Machine-learning estimates, not calculations

{"formula": "β-Si3N4", "case": "complex of an In_Si substitution and a Sr atom occupying a Si site", "xc": "surrogate HSE06", "remark": "shallow levels aren't counted", "0/-1 charge-state transition energy above the VBM [eV]": 0.99}
{"formula": "silicon-I", "case": "pair made of vanadium in an interstitial position and F in an interstitial position", "xc": "estimated HSE06 hybrid DFT", "remark": "shallow levels aren't counted", "transition level above valence band (+1/0) [eV]": 0.67}
{"formula": "w-AlN", "case": "Ta replacing an Al atom beside Na in place of one Al atom", "xc": "ML-predicted HSE06", "remark": "shallow levels aren't counted", "0/-1 thermodynamic level (from VBM) [eV]": 4.56}
{"formula": "baddeleyite-type HfO2", "case": "substitutional Mg on the Hf sublattice next to Na on the Hf site", "xc": "surrogate HSE06", "remark": "shallow levels aren't counted", "energy of the -3/-5 transition above the valence band top [eV]": 2.46}
{"formula": "θ-Al2O3", "case": "B on Al's site next to Sc on Al's site", "xc": "estimated HSE06", "remark": "shallow levels aren't counted", "+1/0 thermodynamic level (from VBM) [eV]": 0.72}
{"formula": "cubic In2O3", "case": "Nb on In's site next to interstitial F", "xc": "ML-predicted HSE06", "remark": "shallow levels aren't counted", "position of the +2/+1 level above the VBM [eV]": 0.3}
{"formula": "monoclinic ZrO2", "case": "complex of Cl in place of one O atom and Cu substituting for Zr", "xc": "estimated HSE06", "remark": "shallow levels aren't counted", "ε(+3/+1) referenced to the valence band edge [eV]": 0.74}
{"formula": "wurtzite GaN", "case": "Li on Ga's site next to a vacancy of Ga", "xc": "estimated HSE06", "remark": "shallow levels aren't counted", "thermodynamic 0/-1 level above the valence band [eV]": 1.27}
{"formula": "C", "sg": "Fd-3m", "case": "Ag at a C site next to an As atom occupying a C site", "xc": "surrogate HSE06", "remark": "shallow levels aren't counted", "transition level above valence band (0/-1) [eV]": 2.81}
{"formula": "4H-carborundum", "case": "vanadium at an interstitial site neighboring P replacing Si", "xc": "ML-HSE06", "remark": "shallow levels aren't counted", "(1+/0) donor level above the valence band [eV]": 2.44}
{"formula": "beta-Ga2O3", "sg": "C2/m", "case": "extra, interstitial lithium atom beside antimony on the gallium site", "xc": "ML-estimated HSE06", "remark": "shallow levels aren't counted", "transition level above valence band (+3/+1) [eV]": 2.97}
{"formula": "hexagonal La2O3", "case": "1NN complex of the Cr_i defect with substitutional As on the O site", "xc": "ML-HSE06", "remark": "shallow levels aren't counted", "position of the +2/+1 level above the VBM [eV]": 2.39}